(001) ScSb5O14 surface [P21]; ML-DFT (r2SCAN); surface energy: 1.35 J/m2
(01-2) K2SrTe3O8 surface [P-1]; ML-DFT (r2SCAN); surface energy: 0.26 J/m2
Y2MgGa2Cu6S10 [C2/c]; ML-r²SCAN and r²SCAN+rVV10; high-frequency relative permittivity: 7.67
CeY15Zn9Ge9Pd2 [P63/mcm]; ML-DFT (r2SCAN); compression modulus: 77 GPa
In0.625Ga0.375P0.1875Sb0.8125/ZnxCd1−xSe (x = 0.0625) interface, coherently strained to (110)-oriented GaSb; ML-HSE06 + SOC (remark: this method failed a lab check); barrier height for holes going from the first layer to the second layer: 1.48 eV
amorphous tungsten boron oxynitride (B/(W+B) = 0.39, N/(N+O) = 0.2); ML-r²SCAN with HSE06's shift (remark: a learned potential made the glass; this method failed a lab check); predicted optical band gap Eg from the Tauc plot: 3.56 eV
Nb3Lu–amorphous hafnium oxide interface, with 4.5 O/nm² at the interface; ML-DFT (r2SCAN) (remark: a learned potential made the glass); ideal work of separation with unrelaxed surfaces: 3.69 J/m2
ZnInAsTe [R3m], point defect Al_Zn; ML-r²SCAN+rVV10 with HSE06 band edges (remark: further charges may be stable); charge-state transition level (0/+) referenced to the VBM: 1.03 eV
intermetallic LiHfSnZn3 [C2]; ML-hybrid DFT (HSE06); formation energy from the elements: -0.24 eV per atom
NaErP4O12 [C2/c]; ML-DFT (r2SCAN); ε(0): 6.28
lithium manganese vanadium hydride LiMnVH7 [Cc]; ML-r²SCAN+U; formation energy from the elements: -0.19 eV per atom
lead titanate/KTaxNb1−xO3 (x = 0.5) interface, coherently strained to (001)-oriented NaSbO3; an ML model of a dielectric-dependent hybrid + SOC (remark: this method failed a lab check); barrier height for holes going from the first layer to the second layer: 1.41 eV
barium scandium gallium sulfide Ba2ScGaS5 [Cmc21]; ML-r²SCAN+rVV10; effective hole mass: 1.41 mₑ
Ba2MgAs2 [Cmc21], Y on Ba's site, in the growth that favours it most; ML-r²SCAN+rVV10 with HSE06 band edges (remark: further charges may be stable); defect formation energy E^f for a mid-gap Fermi level: 0.30 eV
ML tin monosulfide contacted by purple plague (111); ML-r²SCAN+rVV10; work of separation without relaxation: 1.16 J/m2
amorphous Sb13Si16Te47Se24; ML-r²SCAN+D3 (remark: a learned potential made the glass); energy of formation (E_form): -0.09 eV per atom
strontium tungsten phosphide Sr5W2P7 [P1]; ML-r²SCAN+rVV10; electron effective mass m*: 1.40 mₑ
a-Ni0.43B0.3Zr0.15Mo0.12; ML-DFT (r2SCAN) (remark: a learned potential made the glass); ρ: 7.81 g/cm^3
Hg0.375Zn0.625S0.25Te0.75/magnesium sulfide interface, coherently strained to (110)-oriented Ge; ML-HSE06 + SOC (remark: this method failed a lab check); barrier height for electrons going from the first layer to the second layer: 0.93 eV
ZrZn2/aluminum antimonide (001); ML-r²SCAN with HSE06 band edges (remark: this method failed a lab check); n-type Schottky barrier height: 0.91 eV
Pr2HfTa3O12 [Cc]; ML-DFT (r2SCAN); effective hole mass: 8.2 mₑ
Rb2YSbSe2S2 [R-3m]; ML-DFT (r2SCAN); shear modulus μ: 25.8 GPa
CrSn [Cmcm], (010) surface; ML-DFT (r2SCAN); r²SCAN adsorption energy of N: -1.01 eV
yttrium tantalum telluride Y11Ta11Te10 [C2/m]; ML-r²SCAN+rVV10; predicted bandgap: 0.00 eV